Estimates only: a machine-learned model predicted what each named method would give, and no value below is a calculation or measurement. Some random noise has been added.

The surrogate r2SCAN prediction for the film-substrate work of separation (including relaxation, with the impurity remaining on the surface where it is more stable) of the Cu(111)/B-terminated rhenium diboride-structured ReB2(0001) junction incorporating 1/4 ML of Cl (remark: not checked against measurements) is 0.2 J/m².
With the surrogate r2SCAN functional, the segregation energy (negative when the best interface site is more stable than a site inside the semiconductor) for one Cu atom in an interstitial position where Ta3Sn (relaxed from COD 4123983) meets Si(110) (remark: an idealized interface) works out to -2.6 eV.
For N on O's site next to Re on Si's site in α-quartz SiO2 (P3221), the binding energy (positive if they attract) (between neutral defects) expected from surrogate HSE06 is 3.7 eV.
System: Ag(001)/ζ-Fe2N-structured W2C(111) with Cl at a coverage of 0.67 ML between film and substrate (remark: this method has passed no lab check, and failed one on pairs that react); functional: surrogate r²SCAN+rVV10; relaxed work of separation (impurity left on the energetically preferred surface): about 0.7 J/m².
With surrogate HSE06, the pairing energy (neutral defects, energy released on pairing) for B_i-Ag_Hf in zircon-type HfSiO4 is 7.76 eV.
The surrogate r2SCAN data give the work of separation (relaxed, with the impurity staying on whichever surface gives the lower energy) for Ta(110) on rhombohedral oxyfluoride-structured YOF(0001) with Ti at an areal density of 8.1 nm^-2 where the two meet (remark: not checked against measurements) as 1.30 J/m².
For the CuPd(110)/rhombohedral perovskite-structured LaAlO3(10-14) interface with an amount of C equivalent to 0.83 ML (remark: not checked against measurements), surrogate r2SCAN gives the relaxed work of separation as 0.6 J/m².
Note that the surrogate r2SCAN interface segregation energy (lowest-energy interface site minus semiconductor bulk site) for P on the Ge sublattice placed at the In-on-Ge(111) interface (remark: an idealized interface) is -1.2 eV.
Q: What is the surrogate HSE06 complex binding energy (positive = bound) for neutral defects for an interstitial tungsten atom next to an interstitial boron atom ($\mathrm{W_{i}}$–$\mathrm{B_{i}}$) in wurtzite AlN (P6$_{3}$mc, #186)? A: 1.3 eV.
The segregation energy per dopant atom for interstitial Ni at the interface between a-Sc0.8Y0.2O1.5 and Si(100) (remark: an idealized interface; a learned potential made the glass), according to surrogate r2SCAN, is 0.0 eV.
Note that the surrogate r²SCAN+rVV10 impurity-modified work of separation for Au(001)/Ru-terminated caesium chloride-structured RuSi(111) with an amount of H equivalent to 3/4 ML between film and substrate (remark: this method has passed no lab check, and failed one on pairs that react) is 1.6 J/m².
